Machine-learning estimates, not calculations

compound	case	functional	pairing energy (neutral pair from neutral constituents, positive means attraction) [eV]
m-hafnium oxide	O self-interstitial complexed with an Ag-on-Hf substitution	ML-estimated HSE06	1.4